Surrogate-model predictions

## CsPbCl$_3$(110) on AlInAs$_2$(112) [zincblende (110)]
ML-r2SCAN+rVV10 results
work of separation per unit area: 0.54 J m-2